Estimated by a model fitted to DFT

[estimated HSE06] β-Ga2O3 (C2/m), single P atom replacing Ga directly beside Cl on the O sublattice: reaction energy gain for Cl_O(+1) + P_Ga(0) → Cl_O–P_Ga(+1) = 0.38 eV
[estimated HSE06] monoclinic HfO2, Fe_Hf-Cu_i pair (remark: shallow levels aren't counted): thermodynamic +2/+1 level above the valence band = 0.81 eV
[surrogate HSE06] quartz (SiO2) (P3221), Cd on Si's site next to Ge on Si's site: binding energy (positive if they attract) (Cd_Si(-2) + Ge_Si(0) → Cd_Si–Ge_Si(-2)) = 0.02 eV
[estimated HSE06] rutile TiO2, calcium on the titanium site next to rhenium substituting for titanium: binding energy with pair and constituents neutral = 4.74 eV
[ML-HSE06] zinc-blende GaAs (F-43m), Ti on Ga's site next to a vacancy of As: pair binding energy at total charge -2 = 0.8 eV
[ML-HSE06] 4H-SiC, complex of the Pt-on-Si substitution and B on the Si sublattice at nearest-neighbour separation: equilibrium binding energy at the valence band's top = 0.78 eV
[ML-predicted HSE06] h-BN (P63/mmc), one F atom in place of a host N atom and one Cu atom in an interstitial position side by side (remark: shallow levels aren't counted): transition level above valence band (+3/+1) = 0.99 eV
[ML-HSE06] zinc-blende GaP, Ni atom at an interstitial site in charge state +2: activation energy for migration = 0.87 eV
[estimated r2SCAN] WSe2 (P63/mmc), interstitial Ru diffusion, bulk 2H, charge +2: energy barrier for diffusion (excluding formation) = 1.53 eV
[ML-estimated HSE06] monoclinic ZrO2 (P21/c), nearest-neighbor pair of a Cr_i interstitial and Ca in place of one Zr atom: defect-pair binding energy for Ca_Zr(-2) + Cr_i(+1) → Ca_Zr–Cr_i(-1) = 0.81 eV
[ML-estimated r2SCAN] wurtzite BeO, As interstitial with charge +3: migration enthalpy = 2.08 eV
[ML-estimated HSE06] orthorhombic Si2N2O, W on the Si site paired with a vacant N site: complex binding energy for total charge -1 = 2.37 eV